Calculated results with some random noise added

Calculations on the N–Zn complex (N_O–Zn_i) in wurtzite zinc oxide (P63mc, No. 186) with approximate HSE06 yield a binding energy (positive if they attract) (N_O(-1) + Zn_i(+2) → N_O–Zn_i(+1)) of 1.44 eV.